crystal, symmetry, system, functional, remark, result
CuV2O6, P-1, (110) surface, ML-r2SCAN+U, -, IP 8.10 eV
K2Ti4O9, R3c, Cl on O's site, ML-r2SCAN+rVV10 with HSE06 band edges, further charges may be stable, (0/+) CTL above the VBM 3.83 eV
V3TaO10, I4/mmm, -, ML-r2SCAN+rVV10, without LO-TO splitting, highest-frequency Γ mode without LO–TO splitting 1033 cm⁻¹
(001) Bi2Co5NbZn2 surface, I4/mmm, -, ML-DFT-r2SCAN, -, work function 4.06 eV
AlZn3Cu4, Im-3m, -, ML-DFT-r2SCAN, -, formation energy -0.14 eV atom⁻¹
Nb5LaGeC3O3, R3m, -, ML-DFT-r2SCAN, -, predicted Eg 0.00 eV
CoKF4, P4/mbm, -, ML-DFT-r2SCAN, -, mh* 8.2 m_e
"melt-quenched amorphous La2O3–SiO2–Al2O3 (64.3 mol% La2O3, 26.1 mol% SiO2, 9.6 mol% Al2O3)", -, -, ML-DFT-r2SCAN, a learned potential made the glass, predicted Eg including tail states 4.09 eV
Mg3P2, P42/nmc, -, ML-DFT-HSE06, -, predicted Eg 2.20 eV
NaLaSe2O8, P-1, -, ML-DFT-r2SCAN, -, static εr 10.4
Ba3Ni17Ga10, P-3m1, -, ML-DFT-r2SCAN, -, rigidity modulus 35.5 GPa
Ir12Mn3V, I4/mmm, -, ML-DFT-r2SCAN, -, rigidity modulus 189 GPa